* Sr₂NiPtO₆ (space group P1, no. 1): ML-r²SCAN+U formation energy -1.80 eV/atom
* NaRhPd2 (space group Pnma), (201) surface: ML-r²SCAN+rVV10 work function 3.93 eV
* NaGeAlO₄ (space group I4̄, no. 82), V_O[0] center, O-rich: ML-DFT (r2SCAN) formation energy 4.40 eV
* Mn₅Be₄Fe₆Pt₃ (space group P6̄m2, no. 187): ML-DFT (r2SCAN) shear modulus 68 GPa
* P-4m2 Si3Ge(210) [diamond structure (310)] on R-3m RbNdO2(0001): ML-r²SCAN+rVV10 with HSE06 band edges (remark: 4f levels left out) valence offset (film less substrate) 0.51 eV
* Zr₁₀In₃Sb₃ (space group P2/m, no. 10), In diffusion via vacancies, path: the easiest: ML-r²SCAN+rVV10 on a learned potential's paths migration barrier 1.72 eV
* Mg(NO3)2 (space group P21/c), (110) surface: ML-r²SCAN+U+rVV10 surface energy 0.40 J/m2
* Mg₂MoAuP (space group P4/mmm, no. 123): ML-DFT (r2SCAN) formation energy -0.34 eV/atom
* film of Ta(110) on lithium niobate-structured LiTaO₃(112̄0): ML-r²SCAN+rVV10 (remark: this method failed a lab check) work of separation 2.55 J/m²
* Ga₀.₁₂₅Al₀.₈₇₅As/Ge interface (substrate: InP(001)): ML-HSE06 + SOC (remark: this method failed a lab check) electron barrier from the first layer into the second -0.40 eV
* Ga3B3Te6As10 (space group I-42d), As vacancy: ML-DD-RSH-CAM (remark: further charges may be stable) transition level above valence band (+1/0) 0.22 eV
* Ca₆RuBi₂ (space group P2₁/c, no. 14), (011) facet: ML-DFT (r2SCAN) work function 2.87 eV